Predictions of a model fitted to DFT for known or invented materials (not simulated directly):

We ran ML-r²SCAN on amorphous Nb0.7Al0.2Mo0.1 alloy (remark: a learned potential made the glass) and found that its material density is 7.48 g/cm3.
We ran ML-r²SCAN on TlZn(SO4)Cl (P2_1/c) and found that its estimated energy gap is 4.92 eV.